* K$_2$ZrH$_6$ [Ama2, no. 40]: ML-r2SCAN m$_h$* 1.94 m_0
* non-crystalline Si$_{0.49}$Ti$_{0.32}$Nb$_{0.19}$O$_{2.1}$: ML-r2SCAN (remark: a learned potential made the glass) low-frequency dielectric constant 9.6
* Sr$_6$Zn$_{23}$Bi [Fm$\bar{3}$m, no. 225]: ML-r2SCAN, quasi-harmonic to first order direction-averaged linear expansion coefficient α$_L$(300 K) computed with the r2SCAN functional 21.4 10⁻⁶/K
* ordered Y$_3$AsGe$_{0.5}$Sn$_{1.5}$ [C2/m, no. 12]: ML-r2SCAN shear modulus of elasticity 38.1 GPa
* V$_{18}$Te$_{24}$Ru$_3$S$_8$ [P6$_3$/mmc, no. 194]: ML-r2SCAN plasma frequency 0.71 eV
* CuAlO$_2$ (01$\bar{1}$2) [R$\bar{3}$m]/Ca$_4$As$_2$O (001) [I4/mmm] interface: ML-r2SCAN+rVV10 (remark: this method failed a lab check) interface separation energy 0.80 J/m2
* Rh (111) contact to single-layer α-In$_2$Se$_3$ (tetrahedral In down): ML-r2SCAN+rVV10 unrelaxed work of separation W$_{sep}$ 1.24 J/m2
* ordered Hf$_{0.4}$Zr$_{0.6}$FeO$_4$ [C2/c, no. 15]: ML-r2SCAN+U m$_h$* 3.9 m_0
* non-crystalline Te$_{0.41}$As$_{0.23}$Ge$_{0.2}$Si$_{0.16}$: an ML model of a learned potential density 4.78 g/cm³
* BaRhWGe [P4/nmm, no. 129]: ML-r2SCAN estimated energy band gap 0.00 eV
* Nb(110) on TiSi2(001) (C49 structure): ML-r2SCAN+rVV10 (remark: this method failed a lab check) work of interfacial separation per unit area 4.19 J/m2
* V$_2$Te$_2$O$_9$ [Cc, no. 9]: ML-r2SCAN mean linear CTE at 300 K 11.6 10⁻⁶/K